Rough figures, taken from calculations and perturbed at random.

Result for the Ge/Si(110) heterostructure with an interfacial Ge or Si atom replaced by Sn (1.59×10¹⁴/cm²), approximate HSE06 level, change in band offsets (germanium relative to silicon): 0.0 eV.
The approximate r2SCAN result for the lowest energy found relative to the nearest-neighbour configuration for defects 4.27 Å apart in charge state -1 of C(O)-Nb(Zr) in monoclinic zirconia (No. 14) is about 0.65 eV.
The approximate r2SCAN prediction for the dopant energy on the Si lattice site in the third Si atomic layer from the interface, relative to the primary interface site of substitutional Zn on Ge or Si sites at the Si0.5Ge0.5/Si(001) interface (1.69×10¹⁴/cm²) (remark: the alloy is an ordered stand-in) is 0.4 eV.
Estimated n-type Schottky barrier height for Al/6H-SiC(0001) (remark: this method failed its lab check) (approximate r2SCAN with HSE06 band edges): about 1.16 eV.
When Pt3Te4/6H-SiC(0001) (remark: this method failed its lab check) is treated with approximate r2SCAN with HSE06 band edges, the n-type Schottky barrier height is about 1.0 eV.
In this work, the valence band offset E_v(AlAs0.0625P0.9375) − E_v(Al0.25Ga0.75P) for the AlAs0.0625P0.9375–Al0.25Ga0.75P heterointerface, coherently strained to (110)-oriented AlP at the approximate HSE06 + SOC level is -0.48 eV.
Approximate r2SCAN with HSE06 band edges predicts the p-type Schottky barrier height for YSe/BeTe(110) (remark: this method failed its lab check) to be 1.0 eV.
Next is Si on Al's site next to Si on Al's site in wurtzite AlN (P63mc), where approximate HSE06 puts the complex binding energy (> 0 is attractive) for (Si(Al)-Si(Al)) (q = 0) formed from Si(Al) (q = -1) + Si(Al) (q = +1) at 1.0 eV.
As for the Si0.21875Ge0.78125–Si0.34375Ge0.65625 heterointerface, coherently strained to (110)-oriented Si0.75Ge0.25, the valence band offset E_v(Si0.21875Ge0.78125) − E_v(Si0.34375Ge0.65625) with approximate HSE06 + SOC comes out at 0.0 eV.
Approximate r2SCAN predicts the grain boundary segregation energy for the lowest-energy site for Au solute in Al at 750 K to be about -0.64 eV.
As for the GaAs–Al0.3125Ga0.6875As0.8125P0.1875 heterointerface, coherently strained to (110)-oriented GaAs, the valence band offset E_v(GaAs) − E_v(Al0.3125Ga0.6875As0.8125P0.1875) with approximate HSE06 + SOC comes out at about 0.08 eV.
Applied to diffusion of Au-site Mg via Au vacancies in gold (No. 225, fcc), approximate r2SCAN gives the binding energy of the solute-vacancy pair (positive when bound) as 0.1 eV.
The table lists the approximate r2SCAN ε(+4/+3) − E_v for Al(Zr)-N(O) in monoclinic zirconia (remark: Al_Zr–N_O(+4) has rearranged away from the named sites) as -0.2 eV.
Evaluating the dopant energy on the Si lattice site in the third Si atomic layer from the interface, relative to the primary interface site for the Ge/Si(001) heterostructure with an interfacial Ge or Si atom replaced by Sb (1.69×10¹⁴/cm²) with approximate HSE06 gives 0.04 eV.
The binding energy of the solute-vacancy pair (positive when bound) obtained with approximate r2SCAN for Nb migration by the vacancy mechanism in Au (Fm-3m, fcc, on Au's site, paired with a vacancy of Au) is 0.11 eV.
